Estimates for ideal, clean interfaces

compound	theory	work of interfacial separation [J/m^2]
P42/mnm SnO2(110) on F-43m BP(110)	ML-estimated r2SCAN+rVV10	1.54